Estimated by a model fitted to DFT

| Crystal | Theory | Work of separation (WoS) [J/m2] |
|---|---|---|
| CdAs₂O₆ (101̄2) (P3̄1m)/K₂PtCl₄ (001) (P4/mmm) interface | estimated r2SCAN+rVV10 | 0.49 |
| I4/mcm Ta2B(001) on P63/mmc Ru(0001) | estimated r2SCAN+rVV10 | 5.5 |